Estimates, from a fitted model

Each compound, then its ML-estimated elastic constant C12 [GPa]
Nd3Se4 | 54
Tl2WCl6 | 14.8
Ni4Ta2O9 | 142
Ca5N2F4 | 47.3
Ni5Ge0.6Si1.4 | 157
InAsS4 | 3.72
GeIr3 | 221
TlCuF3 | 37.0
Er2Mg4NiGe2 | 41.3
CsGaO2 | 45.1
Yb4Er6Ti6O27 | 90
YFeSeO6 | 108
Ti0.57Ta0.43 | 113
CrCoRu | 163
Cs0.15Re2.85P7 | 91
KBaScN2O8 | 36.4
LiK2BiF6 | 23.6
Mo3N4 | 180
Ru3Ge | 195
In8LaS11 | 40.5
Fe1.44Ni0.56 | 114
I4/mmm YRu2P2 | 123